ML-r2SCAN gives neutral V_F in AgKIF7 (P-1) (F-rich limit) an E_f of 2.76 eV. ML-r2SCAN+rVV10 predicts that neutral V_Mg in ordered Mg0.5Zn0.5Te (P-4m2) (Mg-rich limit) has an E_f of 4.04 eV. ML-r2SCAN predicts that neutral V_Cu in CuAlSnS4 (I-4) (Cu-rich limit) has an E_f of 1.26 eV. ML-r2SCAN+U predicts that neutral V_Mg in murdochite-type Mg6MnO8 (Mg-rich limit) has an E_f of 9.19 eV. ML-r2SCAN gives neutral V_In in Sc3MgIn (Pm-3m) (In-rich limit) an E_f of 3.53 eV. ML-r2SCAN+rVV10 predicts that a neutral O vacancy in SrO (P4/nmm) (O-rich) has an E_f of 6.63 eV. ML-r2SCAN+rVV10 predicts that neutral V_As in Ca8Zn8Bi9As3 (P4/mmm) (As-rich limit) has an E_f of 1.89 eV. ML-r2SCAN predicts that neutral V_Mg in Mg14AgAl (P4/mmm) (Mg-rich limit) has an E_f of 0.44 eV. ML-r2SCAN+rVV10 gives neutral V_S in Ca2SiS4 (calcium thiosilicate) (Fddd) (S-rich limit) an E_f of 3.26 eV. ML-r2SCAN predicts that neutral V_Sn in Ba5Sn2O9 (C2) (Sn-rich limit) has an E_f of 8.54 eV. ML-r2SCAN gives neutral V_N in YZr4N6 (Cmcm) (N-rich limit) an E_f of 3.56 eV. ML-r2SCAN gives a neutral O vacancy in Ag6SiO4(SeO4) (I41/amd) (O-rich) an E_f of 1.54 eV.